{"formula": "AlAs0.5625Sb0.4375/GaAs0.0625Sb0.9375 on GaSb(001)", "xc": "ML-HSE06 with spin–orbit coupling", "remark": "this method failed a lab check", "conduction band offset of GaAs0.0625Sb0.9375 with respect to AlAs0.5625Sb0.4375 [eV]": -0.14}